Q: What does ML-r²SCAN give for a V$_{3}$Pd/InP(110) Schottky contact?
A: The interface energy is 0.2 J m-2.

Task: estimate the ML-r²SCAN result for YIr$_{2}$P$_{2}$ (yttrium iridium phosphide) (space group P3$_{2}$21) (remark: without LO-TO splitting).
Answer: highest Γ-point phonon frequency 507 1/cm

Q: What does ML-r2SCAN with HSE06 band edges give for a Zr$_{2}$Ga/InAlAs$_{2}$(110) Schottky contact (remark: this method failed a lab check)?
A: The n-type Schottky barrier height is 0.4 eV.

Task: estimate the ML-r²SCAN result for Th2SnN2 (space group I4/mmm).
Answer: estimated E$_{g}$ 0.0 eV